{"compound": "Ca23SnW7PoO48", "space_group": "P-1", "method": "ML-HSE06 hybrid DFT", "remark": "without LO-TO splitting", "highest phonon wavenumber at q = 0 (without LO–TO splitting) [cm⁻¹]": 849}
{"compound": "Al in Ir at 800 K", "method": "ML-r2SCAN meta-GGA", "intergranular segregation free energy [eV]": -0.22}
{"compound": "RuRhPt", "space_group": "Imm2", "method": "ML-r2SCAN meta-GGA", "ħω_p [eV]": 7.14}
{"compound": "a-Bi0.45Zr0.33Ta0.22Ox", "method": "ML-r2SCAN+rVV10", "remark": "a learned potential made the glass", "mass density [g/cm3]": 7.54}
{"compound": "orthorhombic Sc3Ni2Ge3", "space_group": "Cmcm", "method": "ML-r2SCAN meta-GGA", "remark": "without LO-TO splitting", "highest phonon wavenumber at q = 0 (without LO–TO splitting) [cm⁻¹]": 294}
{"compound": "monoclinic ScSbSe2", "space_group": "Pm", "method": "ML-r2SCAN+rVV10", "K0 [GPa]": 41.0}
{"compound": "CaGe0.5Zr0.5O3/Ba0.5Pb0.5Zr0.75Ge0.25O3 heterojunction grown on KTa0.75Sb0.25O3(001)", "method": "an ML model of a dielectric-dependent hybrid + SOC", "remark": "this method failed a lab check", "conduction band discontinuity ΔEc (positive if higher in Ba0.5Pb0.5Zr0.75Ge0.25O3) [eV]": -0.96}
{"compound": "orthorhombic Sr8Y4In9Ni4Ag12Bi3", "space_group": "Pmm2", "method": "ML-r2SCAN meta-GGA", "predicted band-gap energy [eV]": 0.00}
{"compound": "tetragonal BeMg3Te4(114) slab", "space_group": "P-4m2", "system": "from the bulk band edges", "method": "ML-r2SCAN+rVV10", "ionization energy [eV]": 5.88}
{"compound": "orthorhombic InI (111) on top of rhombohedral ZrCl2 (0001)", "method": "ML-r2SCAN+rVV10", "remark": "this method failed a lab check", "work of separation (WoS) [J/m2]": 0.26}
{"compound": "rhombohedral Sr3WO6", "space_group": "R-3", "method": "ML-r2SCAN, quasi-harmonic to first order", "direction-averaged linear expansion coefficient αL(300 K) computed with the r2SCAN functional [10⁻⁶/K]": 7.9}
{"compound": "trigonal Sc3PtCu2(0001) slab", "space_group": "P-3m1", "method": "ML-r2SCAN meta-GGA", "specific surface energy [J/m2]": 1.44}